However they are worded, all statements below give machine-learned estimates of the named method's results, not calculations or measurements. Some random noise has been added.

For reference, the surrogate r2SCAN interface segregation energy (referenced to the dopant inside the semiconductor, negative if the best interface site attracts it) for a single Li interstitial sitting between the Pb (fcc) film and the Si(001) surface (remark: an idealized interface) is -0.6 eV.
We report the surrogate HSE06 neutral-pair binding energy (positive when the pair is more stable than its separate neutral parts) for cuprite Cu2O containing one Te atom in place of a host O atom and Te at a site normally held by O as nearest neighbours as 0.01 eV.
For the Ge_Si substitutional defect sitting between the PtSn2 film and the Si(001) surface (remark: an idealized interface), we find the surrogate r2SCAN interfacial segregation energy (energy at the preferred interface site, taking the semiconductor interior as zero) to be about 0.2 eV.
The table lists the surrogate r2SCAN dopant segregation energy for Al occupying one Si site in the interfacial region of YZn3 (relaxed from COD 2106397)/Si(110) (remark: an idealized interface) as -0.9 eV.
